ML estimates for real and hypothetical materials (not first-principles results)

compound & functional & remark & work per unit area to separate the interface without relaxation [J m-2] \\
\hline
film of crystalline Ta$_{3}$WC$_{4}$ on a-SiO$_{2}$ & ML-r²SCAN & a learned potential made the glass & 0.9 \\
film of Y$_{3}$Zr on a-Al$_{2}$O$_{3}$, with 4.5 interfacial O atoms per nm² & ML-r²SCAN & a learned potential made the glass & 3.4 \\
Ti3Cd on amorphous SiO2 & ML-r²SCAN & a learned potential made the glass & 1.4 \\
film of crystalline W$_{3}$Os on a-ZrO$_{2}$, with 7 interfacial O atoms per nm² & ML-r²SCAN & a learned potential made the glass & 2.7 \\